Rough figures, taken from calculations and perturbed at random

We ran approximate HSE06 on Al on Ga's site next to Be on Ga's site in beta-Ga2O3 [C2/m] and found that its binding energy of the neutral pair is 0.04 eV.

We ran approximate HSE06 on F on the O site paired with W substituting for Hf in HfZrO4 [Pc] (an ordered alloy) (remark: some electrons of F_O–W_Hf(-2) may be the host's own; some electrons of W_Hf(-3) may be the host's own) and found that its binding energy of the complex formed via F_O(+1) + W_Hf(-3) → F_O–W_Hf(-2) is 0.7 eV.

We ran approximate HSE06 on one F atom in place of a host O atom directly beside substitutional Y on the Hf site in ferroelectric orthorhombic HfO2 and found that its binding energy of the pair in charge state 0 is 0.09 eV.

We ran approximate HSE06 on a nearest-neighbor pair of a H_i interstitial and C substituting for Ga in wurtzite GaN and found that its complex binding energy, C_Ga(+1) + H_i(+1) → C_Ga–H_i(+2) is 1.98 eV.

When the nearest-neighbour pair of substitutional Y on the Al site and a vacancy on the O sublattice in α-Al2O3 is calculated with approximate HSE06, the energy gain upon Y_Al(0) + v_O(+2) → Y_Al–v_O(+2) is 1.3 eV.